Surrogate-model predictions

According to ML-estimated r2SCAN+rVV10, a SiC (110) [F-43m]/tetragonal Sr<sub>4</sub>P<sub>2</sub>O (001) stack has a work of separation (WoS) of 1.14 J/m².

According to ML-estimated r2SCAN+rVV10, P4/mmm FePt(001) on P6/mmm HfB2(11-20) has a work of separation (WoS) of 4.59 J/m².

According to ML-estimated r2SCAN+rVV10, P6/mmm AlB2(0001) on R-3m Bi2Se3(0001) (remark: this method failed a lab check: work of separation) has a work of separation (WoS) of 0.98 J/m².

According to ML-estimated r2SCAN+rVV10, a bct In (001)/monoclinic Y<sub>2</sub>GeO<sub>5</sub> (10-1) stack (remark: this method failed a lab check: work of separation) has a work of separation (WoS) of 0.5 J/m².

At the ML-estimated r2SCAN+rVV10 level, a hexagonal MoS<sub>2</sub> (0001)/rhombohedral ScCl<sub>3</sub> (0001) stack shows a work of separation (WoS) of 0.22 J/m².

At the ML-estimated r2SCAN+rVV10 level, R-3m As(0001) on Fm-3m LiBr(100) (remark: this method failed a lab check: work of separation) shows a work of separation (WoS) of 0.23 J/m².

According to ML-estimated r2SCAN+rVV10, an orthorhombic PdGe (011)/tetragonal Bi<sub>2</sub>O<sub>2</sub>Te (112) stack (remark: this method failed a lab check: work of separation) has a work of separation (WoS) of 1.13 J/m².

At the ML-estimated r2SCAN+rVV10 level, a tetragonal CaMoO<sub>4</sub> (101)/orthorhombic MgSiN<sub>2</sub> (100) stack shows a work of separation (WoS) of 1.12 J/m².

According to ML-estimated r2SCAN+rVV10, a tetragonal InGaP<sub>2</sub> (112) [zincblende (110)]/tetragonal BaO<sub>2</sub> (001) stack has a work of separation (WoS) of 0.45 J/m².

According to ML-estimated r2SCAN+rVV10, the Ga (010)/Zr-terminated SrZrO<sub>3</sub> (101) interface (remark: this method failed a lab check: a work of adhesion's change between two substrates) has an interfacial cleavage energy of 0.81 J/m².

At the ML-estimated r2SCAN+rVV10 level, the Sc (0001)/BaO-terminated BaSnO<sub>3</sub> (001) interface (remark: this method failed a lab check: a work of adhesion's change between two substrates) shows an interfacial cleavage energy of 1.5 J/m².

At the ML-estimated r2SCAN+rVV10 level, Im-3m Li(100) on I4/mmm Sm2O2Te(102) (remark: this method failed a lab check: work of separation) shows a work of separation (WoS) of 1.17 J/m².

At the ML-estimated r2SCAN+rVV10 level, a monoclinic Nb<sub>6</sub>C<sub>5</sub> (110)/rhombohedral SrSn<sub>2</sub>As<sub>2</sub> (0001) stack shows a work of separation (WoS) of 1.8 J/m².

At the ML-estimated r2SCAN+rVV10 level, P6/mmm ScB2(10-11) on P63/mmc Ru(0001) shows a work of separation (WoS) of 4.08 J/m².

At the ML-estimated r2SCAN+rVV10 level, an orthorhombic ZrSi (001)/tetragonal Co<sub>2</sub>B (110) stack shows a work of separation (WoS) of 4.12 J/m².

At the ML-estimated r2SCAN+rVV10 level, an orthorhombic Cu<sub>2</sub>GeTe<sub>3</sub> (010)/stannite-type Cu<sub>2</sub>CdGeTe<sub>4</sub> (001) stack (remark: this method failed a lab check: work of separation) shows a work of separation (WoS) of 0.36 J/m².